Calculated results with some random noise added

compound & system & functional & remark & binding energy (positive if they attract) (La_Hf(+1) + H_i(+1) → La_Hf–H_i(+2)) [eV] \\
\hline
polar orthorhombic HfO2 & complex of a La_Hf substitution and a H interstitial & approximate HSE06 & the host may rearrange around La_Hf–H_i(+2); the host may rearrange around La_Hf(+1) & -0.46 \\